| formula | symmetry | theory | cohesive energy Ec [eV/atom] |
|---|---|---|---|
| orthorhombic EuPdZn | #62 | ML-r2SCAN meta-GGA | 3.23 |